Predictions of a model fitted to DFT for real and hypothetical materials (not first-principles results):

crystal; space group; method; result
La4NiGe3; Pmm2; ML-DFT-r2SCAN; bulk modulus B0 61 GPa
KRb7Mg8Sb8; P213; ML-DFT-r2SCAN; bulk modulus B0 22.6 GPa
Ca6Gd2YSb3O18; P21/m; ML-DFT-r2SCAN; formation energy from the elements -2.91 eV per atom
samarium niobate (SmNbO4); I41/a; ML-DFT-HSE06; formation energy from the elements -3.29 eV per atom